Learned estimates of DFT results for real and hypothetical materials.

bilayer CrAsS4
functional: ML-r²SCAN+rVV10
remark: this method failed a lab check
separation energy per unit area: 0.26 J/m^2

BL MnAsO<sub>4</sub>
functional: ML-r²SCAN+rVV10
remark: this method failed a lab check
separation energy per unit area: 0.42 J/m^2

BL TiNBr
functional: ML-r²SCAN+rVV10
remark: this method failed a lab check
separation energy per unit area: 0.25 J/m^2

BL Ta<sub>2</sub>Ni
functional: ML-r²SCAN+rVV10
remark: this method failed a lab check
separation energy per unit area: 0.39 J/m^2